# Approximate values from a learned model for possibly hypothetical materials (not simulated directly)

| crystal | symmetry | method | imaginary relative permittivity (2nk) at 633 nm |
|---|---|---|---|
| Sr3Fe2Rh2As4 | P-3m1 | ML-r²SCAN | 11.1 |
| Pd4Au5Ga | P4/mmm | ML-r²SCAN | 15.5 |
| Sr4SbP6PdPt2 | P-4 | ML-r2SCAN+rVV10 | 10.9 |
| MoNi3 | P-6m2 | ML-r²SCAN | 34.0 |
| CaRh4P12 | Im-3 | ML-r2SCAN+rVV10 | 6.2 |
| Y6PS5 | C2/m | ML-r²SCAN | 1.3 |
| NdTiGe | P4/nmm | ML-r²SCAN | 17.2 |
| Y2CoAs2 | C2/m | ML-r²SCAN | 14.4 |
| Y2AgGa3Sn4 | P-4m2 | ML-r²SCAN | 28.9 |
| Mg3Ru7Ag2 | R-3m | ML-r²SCAN | 33.8 |
| Sr2In3 | Fdd2 | ML-r²SCAN | 18.6 |
| La6ScSe5 | C2/m | ML-r2SCAN+rVV10 | 4.5 |
| Nd6Rh13In4 | Im-3m | ML-r²SCAN | 23.7 |
| OFeCo2W2Ga2 | P-4m2 | ML-r²SCAN | 22.8 |
| NdCr2Si2 | I4/mmm | ML-r²SCAN | 21.3 |
| Ta2FeCo5 | P4mm | ML-r2SCAN+rVV10 | 31.3 |
| Mg3Zr18Al3N10 | P-1 | ML-r²SCAN | 19.0 |
| Al2PtB2 | Immm | ML-r²SCAN | 11.8 |
| Ti6CN | C2/m | ML-r²SCAN | 19.8 |
| BaFeGaP | P4/nmm | ML-r²SCAN | 9.6 |
| BaCr3La9 | C2/m | ML-r²SCAN | 20.6 |
| CrPt6Au | P4/mmm | ML-r²SCAN | 25.6 |
| YNiRhGa2 | I-4m2 | ML-r²SCAN | 15.3 |
| Pd3Au2Zn4 | C2/m | ML-r²SCAN | 8.9 |